Estimated by a model fitted to DFT

trigonal BeF$_{2}$(10$\bar{1}$0) on orthorhombic Sr$_{3}$GeO(100) | ML-r2SCAN+rVV10 | ideal work of separation: 1.12 J/m²
rhombohedral MoS$_{2}$(0001) on hexagonal GaN(11$\bar{2}$0) | ML-r2SCAN+rVV10 | ideal work of separation: 0.35 J/m²
P4/mbm Nb3Si2(100) on R-3m RbDyO2(0001) | ML-r2SCAN+rVV10 (remark: this method failed a lab check: work of separation) | ideal work of separation: 0.44 J/m²
tetragonal Ta$_{3}$B$_{2}$(111) on rhombohedral RbNdSe$_{2}$(10$\bar{1}$1) | ML-r2SCAN+rVV10 (remark: this method failed a lab check: work of separation) | ideal work of separation: 1.45 J/m²
P63/mmc TaS2(0001) on Cmcm ScGe(001) | ML-r2SCAN+rVV10 | ideal work of separation: 1.42 J/m²
P63/mmc Mg(10-10) on Cmcm CaSO4(001) | ML-r2SCAN+rVV10 (remark: this method failed a lab check: work of separation) | ideal work of separation: 0.41 J/m²
I-42m Cu2CdSiTe4(110) on Pn-3m Cu2O(110) | ML-r2SCAN+rVV10 | ideal work of separation: 1.15 J/m²
fcc Pb(111) on hexagonal Ru(10$\bar{1}$0) | ML-r2SCAN+rVV10 | ideal work of separation: 2.86 J/m²